Predictions of a model fitted to DFT (not calculations):

| crystal | space group | method | remark | result |
|---|---|---|---|---|
| HfSiO4/Mo3Sb interface, with 2 O/nm² at the interface | - | ML-r²SCAN | a learned potential made the glass | unrelaxed work of adhesion 1.0 J/m² |
| magnesium nickel vanadium oxide Mg14NiVO16 | P4/mmm | ML-HSE06 | - | estimated bandgap energy 2.9 eV |